Approximate values from a learned model:

BaF₂(110) covered by Os(0001) by ML-r²SCAN+rVV10 (remark: this method failed a lab check) -> work of separation 0.46 J/m²
Li₃PO₄(010) covered by NiAl(110) by ML-r²SCAN+rVV10 (remark: this method failed a lab check) -> work of separation 0.54 J/m²
Ru(0001) on B-ended MgB2(0001) (aluminium diboride structure) by ML-r²SCAN+rVV10 (remark: this method failed a lab check) -> work of separation 5.73 J/m²
LiCl(001) covered by Na(110) by ML-r²SCAN+rVV10 (remark: this method failed a lab check) -> work of separation 0.19 J/m²
Li₂SiO₃(100) covered by Ag(001) by ML-r²SCAN+rVV10 (remark: this method failed a lab check) -> work of separation 0.46 J/m²
Sc(0001) on LiF(001) (rock salt structure) by ML-r²SCAN+rVV10 (remark: this method failed a lab check) -> work of separation 0.40 J/m²
BeAl₂O₄(100) covered by Ni(001) by ML-r²SCAN+rVV10 (remark: this method failed a lab check) -> work of separation 2.02 J/m²
α-cristobalite-type SiO₂(101) covered by CuAu(101) by ML-r²SCAN+rVV10 (remark: this method failed a lab check) -> work of separation 0.32 J/m²
ZnF₂(100) covered by Cr(110) by ML-r²SCAN+rVV10 (remark: this method failed a lab check) -> work of separation 1.73 J/m²
corundum-type Ga₂O₃(11−20) covered by Fe(110) by ML-r²SCAN+rVV10 (remark: this method failed a lab check) -> work of separation 2.26 J/m²
B-terminated TiB₂(0001) covered by Os(0001) by ML-r²SCAN+rVV10 (remark: this method failed a lab check) -> work of separation 5.26 J/m²
Au(001) on Sn-ended Zr2SnC(0001) (211 MAX structure) by ML-r²SCAN+rVV10 (remark: this method failed a lab check) -> work of separation 2.51 J/m²
IrO₂(110) covered by Bi(0001) by ML-r²SCAN+rVV10 (remark: this method failed a lab check) -> work of separation 1.58 J/m²
MoB₂(01−12) covered by Ni(001) by ML-r²SCAN+rVV10 (remark: this method failed a lab check) -> work of separation 4.26 J/m²
Pd(001) on Ti2N(110) (anti-rutile structure) by ML-r²SCAN+rVV10 (remark: this method failed a lab check) -> work of separation 4.47 J/m²
SrSnO₃(001) covered by Mo(110) by ML-r²SCAN+rVV10 (remark: this method failed a lab check) -> work of separation 3.14 J/m²
Pb-terminated PbTiO₃(100) covered by CuPd(110) by ML-r²SCAN+rVV10 (remark: this method failed a lab check) -> work of separation 1.08 J/m²
LaScO₃(010) covered by Sb(0001) by ML-r²SCAN+rVV10 (remark: this method failed a lab check) -> work of separation 0.79 J/m²
Ir(111) on MoO2(100) (tugarinovite structure) by ML-r²SCAN+rVV10 (remark: this method failed a lab check) -> work of separation 1.89 J/m²
tetragonal zirconia-type ZrO₂(101) covered by Rh(111) by ML-r²SCAN+rVV10 (remark: this method failed a lab check) -> work of separation 1.52 J/m²
CuAu(101) on ThO2(111) (fluorite structure) by ML-r²SCAN+rVV10 (remark: this method failed a lab check) -> work of separation 0.89 J/m²
Pt₂Si(112) covered by RuAl(110) by ML-r²SCAN+rVV10 (remark: this method failed a lab check) -> work of separation 3.75 J/m²
Rh(001) on Ti-ended Ti2SC(0001) (211 MAX structure) by ML-r²SCAN+rVV10 (remark: this method failed a lab check) -> work of separation 5.93 J/m²
Pt(001) on MoO3(100) (molybdite structure) by ML-r²SCAN+rVV10 (remark: this method failed a lab check) -> work of separation 0.69 J/m²
Ta-terminated ε-TaN-type TaN(0001) covered by NiAl(110) by ML-r²SCAN+rVV10 (remark: this method failed a lab check) -> work of separation 4.87 J/m²
Li₂O(110) covered by Ca(111) by ML-r²SCAN+rVV10 (remark: this method failed a lab check) -> work of separation 0.90 J/m²
LiAlO₂(100) covered by Fe(110) by ML-r²SCAN+rVV10 (remark: this method failed a lab check) -> work of separation 0.80 J/m²
TaB(111) covered by Pd(001) by ML-r²SCAN+rVV10 (remark: this method failed a lab check) -> work of separation 4.75 J/m²
TiB(210) covered by Cd(0001) by ML-r²SCAN+rVV10 (remark: this method failed a lab check) -> work of separation 1.97 J/m²
TiAl(101) on SiO2(101) (α-cristobalite structure) by ML-r²SCAN+rVV10 (remark: this method failed a lab check) -> work of separation 0.28 J/m²
Ti-terminated Ti₂AlC(0001) covered by Ca(111) by ML-r²SCAN+rVV10 (remark: this method failed a lab check) -> work of separation 2.16 J/m²
Au(001) on Ti-ended Ti2SnC(0001) (211 MAX structure) by ML-r²SCAN+rVV10 (remark: this method failed a lab check) -> work of separation 4.49 J/m²